Imm2 Cu2GeTe3(101) on I4/mmm Ba4Sb2O(001) was studied in ML-r2SCAN+rVV10 with HSE06 band edges (remark: this method failed a lab check), where its p-type SBH equals 0.2 eV.

Within ML-r2SCAN, Y2AuC2 in C2/m, #12 is found to have a C12 of 58 GPa.